Rough figures, taken from calculations and perturbed at random

Task: estimate the approximate HSE06 result for the Mg_Al-V_Al complex in sapphire (Al2O3) (remark: Mg_Al–v_Al can rearrange into a lower defect).
Answer: -1/-2 ionization level above the VBM 1.83 eV

Task: estimate the approximate HSE06 result for the Li-on-Al substitution directly beside Li occupying one Al site in wurtzite AlN (remark: Li_Al–Li_Al can rearrange into a lower defect).
Answer: ε(-1/-2) referenced to the valence band edge 2.05 eV